KNb3O8 (Cmcm), Mn on Nb's site, in the growth that favours it most / ML-r²SCAN with HSE06 band edges (remark: further charges may be stable) / defect formation energy with EF halfway between the VBM and CBM 1.10 eV